Neural-network predictions (not simulated directly):

ML-DFT (r2SCAN) gives Zr2MnPtO8 (P2/m) a bulk modulus of 212 GPa.